# Properties predicted by machine learning (not first-principles results)

ML-r2SCAN+rVV10 run on amorphous Si–Al–B–O (25.8 at.% Si, 4.9 at.% Al, 4.2 at.% B and 65.2 at.% O) (remark: a learned potential made the glass) finished: mass density (ρ) = 2.22 g/cm³
ML-r2SCAN+rVV10 run on amorphous Hf–Ge–O (18.3 at.% Hf, 15 at.% Ge and 66.7 at.% O) (remark: a learned potential made the glass) finished: modulus of elasticity in tension = 105 GPa
ML-r2SCAN run on C4H16N10O6S [P-1, #2], (01-1) slab, from the bulk band edges finished: IP = 6.49 eV
ML-r2SCAN run on AcAlO3 [R3m, #160] finished: average linear thermal expansion coefficient at 300 K = 8.6 ×10⁻⁶ K⁻¹
an ML model of a dielectric-dependent hybrid + SOC run on β-(In0.125Ga0.875)2O3/β-Al0.5In0.5GaO3 on β-Al0.75Ga1.25O3(010) (remark: this method failed a lab check) finished: hole barrier from the first layer into the second layer = -0.26 eV
ML-r2SCAN+rVV10 with HSE06 band edges run on CuBe2AlS4 [Pmn21], Si on Al's site (remark: further charges may be stable) finished: (0/+1) thermodynamic transition level above the valence band edge = 2.71 eV
ML-r2SCAN run on La2MoO6 [P21/c], Mo and La on each other's sites, charge: 0 finished: energy required to interchange two atoms on nearby lattice sites = 3.44 eV
ML-r2SCAN run on Ca2Al15Zn12Ga6 [Pmm2, #25] finished: plasma energy = 5.24 eV
an ML model of the study of a defect (r2SCAN, against HSE06's band edges) run on Y3SrSiSe7 [P63], As on Se's site (remark: further charges may be stable) finished: ΔEf of the defect at midgap under optimal growth conditions for its formation = 0.76 eV
ML-r2SCAN+rVV10, quasi-harmonic to first order run on ZnGaS2 [I-42d, #122] finished: direction-averaged linear expansion coefficient αL(300 K) computed with the r2SCAN functional = 8.9 ×10⁻⁶ K⁻¹
ML-r2SCAN with HSE06 band edges run on AlGa7As8 [F-43m], Sn on Al's site (remark: further charges may be stable) finished: (0/+1) thermodynamic transition level above the valence band edge = 1.46 eV
ML-r2SCAN run on BaRh2Mg9 [I4_1/amd, #141] finished: predicted band-gap energy = 0.00 eV
ML-r2SCAN+rVV10 run on K3SiTe3 [C2/m, #12], (11-1) slab finished: surface energy γ = 0.29 J/m2
ML-HSE06 run on Fe2(C2O4)(HAsO4)2·4H2O [P2_1/c, #14] finished: predicted band-gap energy = 4.24 eV
ML-r2SCAN run on Sr3CaMn2O5S2 [I-4m2, #119] finished: electronic dielectric constant = 4.74
ML-r2SCAN, quasi-harmonic to first order run on Li8Nb2O9 [Pc] finished: direction-averaged linear expansion coefficient αL(300 K) computed with the r2SCAN functional = 17.5 ×10⁻⁶ K⁻¹
ML-r2SCAN+rVV10 run on BaSn2Sb2 [I4/mmm, #139] finished: formation energy per atom = -0.43 eV/atom
ML-r2SCAN+rVV10 run on amorphous Zn–Al–Ga–O (16.5 at.% Zn, 13.9 at.% Al, 13 at.% Ga and 56.7 at.% O) (remark: a learned potential made the glass) finished: formation energy per atom = -2.26 eV/atom
ML-HSE06 + SOC run on InAsP (P fraction 0.625)/In0.375Al0.625As0.9375P0.0625 on InAs0.0625P0.9375(110) (remark: this method failed a lab check) finished: electron barrier from the first layer into the second layer = 0.46 eV
ML-r2SCAN+U run on Li3Cr2SbO6 [C2/m, #12] finished: elastic shear modulus = 65 GPa
ML-r2SCAN run on Ca3Y3Sc4Ni4O16 [I4mm, #107], (110) slab finished: surface energy γ = 1.26 J/m2
ML-r2SCAN run on CaPdAl5 [P4/mmm, #123], (110) slab finished: work function = 3.83 eV
ML-r2SCAN run on PtBi/CdS(0001) contact finished: interface energy = 0.49 J/m2
ML-HSE06 run on AgCu(SO4)2 [R-3, #148] finished: predicted band-gap energy = 1.43 eV